All values below are estimates from a machine-learned model of what the named method would give, not calculations or measurements. Some random noise has been added.

Our estimated HSE06 estimate of the binding energy (positive if they attract) (between neutral defects) for V_C-Ca_C in diamond (carbon) is about 7.9 eV.
Based on estimated HSE06, the interstitial-to-cluster binding energy for an interstitial Zn atom bound to a vacancy decorated with two Ga on adjacent substitutional sites in diamond-cubic Ge (Fd-3m) (remark: all defects neutral) is estimated at 3.8 eV.
If you need the binding energy (energy released when two neutral defects form a neutral pair) for the nearest-neighbour configuration of a vacancy on the Se sublattice and Re substituting for W in single-layer WSe2, estimated HSE06 gives 0.5 eV.
With estimated HSE06, the E<sub>b</sub> (positive = bound) for neutral defects for the iron–zirconium complex (Fe<sub>i</sub>–Zr<sub>i</sub>) in Hf1 O4 Si1 (I4<sub>1</sub>/amd, #141) is 0.3 eV.
According to estimated r2SCAN, the relaxed adhesion energy (work per area to split the interface, minimized over which surface keeps the impurity) for a layer of Sn(100) on a substrate of W-terminated W2B(001) with an amount of H equivalent to 2/3 ML sandwiched between them (remark: not checked against measurements) equals 1.7 J/m2.
Estimated binding energy (positive if they attract) (between neutral defects) for the In_Zr–P_O pair in monoclinic zirconia (estimated HSE06): 1.56 eV.
System: the B_Si substitutional defect sitting between the V2H film and the Si(001) surface (remark: an idealized interface); functional: estimated r2SCAN; energy of segregation (dopant at the optimal interface site minus dopant in the semiconductor): -0.74 eV.
Property: work of separation; system: a layer of Ni(111) on a substrate of IrO2(110) with C at 1/2 monolayer coverage sandwiched between them (remark: not checked against measurements); estimated r2SCAN value: 2.43 J/m2.
Estimated r2SCAN dopant segregation energy (positive if the dopant prefers the semiconductor interior to every interface site) for the Hf interstitial at the interface between ScIr2 and SiGe(110) (remark: an idealized interface): about -2.9 eV.
At the estimated HSE06 level, the binding energy (positive if they attract) (between neutral defects) for Au on In's site next to Sc on Ga's site in CuAu-I ordered InGaAs2 (P-4m2, an ordered alloy) is 0.3 eV.
The entry for a pair made of substitutional Au and substitutional vanadium in germanium records the estimated HSE06 pair binding energy (isolated defects minus complex) for neutral pair from neutral constituents as about 0.9 eV.
The estimated HSE06 prediction for the binding energy (positive if they attract) (between neutral defects) of La on Ga's site next to La on Ga's site in zinc-blende GaSb (F-43m) is about 1.2 eV.
Question: For the S_Ge-N_Ge associate in diamond-cubic Ge, what is the complex binding energy for neutral pair from neutral constituents (energy released on pairing) in estimated HSE06? Answer: 2.1 eV.
Property: pair binding energy (neutral pair from neutral constituents, positive means attraction); system: the Te_O-Cd_Ge complex in rutile germanium dioxide; estimated HSE06 value: 3.09 eV.
With estimated r2SCAN, the minimum segregation energy (interface minus semiconductor interior, at the most favourable site) for one Al atom in an interstitial position in the interfacial region of Mo/Si(110) (remark: an idealized interface) is about -3.0 eV.
In estimated r2SCAN, the interface segregation energy associated with Ni at an interstitial site in the interfacial region of YS/SiGe(001) (remark: an idealized interface) is -0.9 eV.
